Tm-Pt-Ga compound TmPtGa (No. 62), (100) surface
functional: ML-r2SCAN meta-GGA
work function: 2.86 eV

a-GaSbSe (atomic ratio Ga:Sb:Se = 11:43:46)
functional: ML-r²SCAN+D3
remark: a learned potential made the glass
formation energy: -0.23 eV/atom

amorphous B0.9Ti0.1O0.94N0.4 on 4H-SiC
functional: ML-r²SCAN with hybrid band edges
remark: a learned potential made the glass; this method failed a lab check
electron barrier: 1.95 eV

CaB4S7 (No. 31), La on the Ca site
functional: ML-DD-RSH-CAM
remark: further charges may be stable
transition level above valence band (0/-1): 3.63 eV